Machine-learning estimates, not calculations

tetragonal ZrO2, helium interstitial migration, net charge 0 | surrogate HSE06 | migration barrier: 1.25 eV
SiC [F-43m], Ru migration by the interstitial mechanism, 3C, charge +1 | surrogate r²SCAN | migration barrier: 2.15 eV